Machine-learning estimates for real and hypothetical materials (not simulated directly).

* BaCu2As2 (space group I4/mmm), neutral Ba vacancy, Ba-rich: ML-r²SCAN change in net magnetic moment -0.01 Bohr magnetons
* Ti3W4C7 (space group R-3m), neutral W vacancy, W-rich: ML-r²SCAN change in net magnetic moment 0.00 Bohr magnetons
* HfNi₂B₂Sb (space group I4/mmm), neutral hafnium monovacancy, Hf-rich: ML-r²SCAN change in net magnetic moment 0.01 Bohr magnetons
* GeRe₂ (space group P6₃/mmc), neutral rhenium monovacancy, Re-rich: ML-r²SCAN change in net magnetic moment -0.01 Bohr magnetons
* Cu₃AsSe₄ (space group P4̄3m), neutral arsenic monovacancy, As-rich: ML-r²SCAN change in net magnetic moment -0.01 Bohr magnetons
* yttrium zirconium beryllium silicide YZrBe₆Si₅ (space group I4̄), neutral zirconium monovacancy, Zr-rich: ML-r²SCAN change in net magnetic moment -0.01 Bohr magnetons
* Ba₃Mn₂O₈ (barium manganate(V)) (space group R3̄m), neutral barium monovacancy, Ba-rich: ML-r2SCAN+U change in net magnetic moment -0.12 Bohr magnetons
* yttrium vanadium boride Y₂VB₆ (space group P6/mmm), neutral boron monovacancy, B-rich: ML-r²SCAN change in net magnetic moment 0.01 Bohr magnetons
* strontium rhodium silicide SrRh₃Si₂ (space group Cc), neutral silicon monovacancy, Si-rich: ML-r²SCAN change in net magnetic moment 0.00 Bohr magnetons
* BiTaO₄ (bismuth tantalate) (space group Cm), neutral bismuth monovacancy, Bi-rich: ML-r²SCAN change in net magnetic moment 0.98 Bohr magnetons
* TiO₂ (titanium dioxide) (space group P2₁/c), neutral titanium monovacancy, Ti-rich: ML-r²SCAN change in net magnetic moment 0.01 Bohr magnetons
* vanadium bismuth oxide VBi₂O₅ (space group P4₃2₁2), neutral bismuth monovacancy, Bi-rich: ML-r2SCAN+U change in net magnetic moment -1.06 Bohr magnetons
* Cs3Bi2Ta3O12 (space group R-3m), neutral Bi vacancy, Bi-rich: ML-r2SCAN+rVV10 change in net magnetic moment 1.05 Bohr magnetons
* ScCu₃Sn₄Au₅ intermetallic (space group Pm3̄m), neutral copper monovacancy, Cu-rich: ML-r²SCAN change in net magnetic moment 0.01 Bohr magnetons
* calcium bismuth sulfide CaBi₂S₄ (space group Pnma), neutral calcium monovacancy, Ca-rich: ML-r²SCAN change in net magnetic moment -0.01 Bohr magnetons
* YCo intermetallic (space group Pm3̄m), neutral yttrium monovacancy, Y-rich: ML-r²SCAN change in net magnetic moment 0.76 Bohr magnetons